crystal	method	remark	energy of formation per atom [eV atom⁻¹]
amorphous As17Ga11Ge9Se30Te33	ML-r²SCAN+D3	a learned potential made the glass	-0.11
La-Si-O-N glass (cation ratio La:Si = 64:36, N/(N+O) = 0.27)	ML-DFT (r2SCAN)	a learned potential made the glass	-2.86
amorphous Si8Ge5Se87	ML-r²SCAN+D3	a learned potential made the glass	-0.07
Y-Al-O-N glass (cation ratio Y:Al = 53:47, N/(N+O) = 0.2)	ML-DFT (r2SCAN)	a learned potential made the glass	-2.98
Si0.47Ta0.37Y0.16Ox glass	ML-DFT (r2SCAN)	a learned potential made the glass	-3.06
Si-Y-O-N glass (cation ratio Si:Y = 86:14, N/(N+O) = 0.12)	ML-DFT (r2SCAN)	a learned potential made the glass	-2.75
Ta–Ge–Se glass (14 at.% Ta, 13 at.% Ge and 73 at.% Se)	ML-r²SCAN+D3	a learned potential made the glass	-0.35
Si-Sr-O-N glass (cation ratio Si:Sr = 65:35, N/(N+O) = 0.4)	ML-DFT (r2SCAN)	a learned potential made the glass	-2.31
amorphous Si68Y19Ti7Ta6 oxide	ML-DFT (r2SCAN)	a learned potential made the glass	-3.09
Si0.55Sr0.31Y0.14Ox glass	ML-DFT (r2SCAN)	a learned potential made the glass	-3.20
La0.41Si0.39Mg0.2Ox glass	ML-DFT (r2SCAN)	a learned potential made the glass	-3.31
Sr0.55Si0.36Sc0.09Ox glass	ML-DFT (r2SCAN)	a learned potential made the glass	-3.23
Ga–Ge–Te glass (6 at.% Ga, 26 at.% Ge and 68 at.% Te)	ML-r²SCAN+D3	a learned potential made the glass	0.02
amorphous Sb75Mg13La12 oxide	ML-DFT (r2SCAN)	a learned potential made the glass	-2.13
Sr0.4Zn0.33Si0.21Sc0.06Ox glass	ML-DFT (r2SCAN)	a learned potential made the glass	-2.78
Ga–Si–Te–Se glass (8 at.% Ga, 10 at.% Si, 43 at.% Te and 39 at.% Se)	ML-r²SCAN+D3	a learned potential made the glass	-0.15
amorphous Al38Si31Mg31 oxide	ML-DFT (r2SCAN)	a learned potential made the glass	-3.00
Ge–Se–S glass (19 at.% Ge, 58 at.% Se and 23 at.% S)	ML-r²SCAN+D3	a learned potential made the glass	-0.09
Ge–Si–Sb–S glass (31 at.% Ge, 16 at.% Si, 19 at.% Sb and 34 at.% S)	ML-r²SCAN+D3	a learned potential made the glass	-0.17
antimony-selenium glass (10 at.% Sb and 90 at.% Se)	ML-r²SCAN+D3	a learned potential made the glass	0.05
Si–Sb–Te–Se glass (12 at.% Si, 10 at.% Sb, 31 at.% Te and 47 at.% Se)	ML-r²SCAN+D3	a learned potential made the glass	-0.13
amorphous Si10Sb7Se75Te8	ML-r²SCAN+D3	a learned potential made the glass	-0.09
Al0.43Mg0.42Ge0.15Ox glass	ML-DFT (r2SCAN)	a learned potential made the glass	-2.84
amorphous Sr53Si36Hf11 oxide	ML-DFT (r2SCAN)	a learned potential made the glass	-3.21